compound, symmetry, method, remark, highest phonon wavenumber at q = 0 (without LO–TO splitting) [cm⁻¹]
Tl2Sn2TeS4, C2/c, ML-r2SCAN+rVV10, without LO-TO splitting, 337
RbBaVSe4, Pnma, ML-DFT-r2SCAN, without LO-TO splitting, 394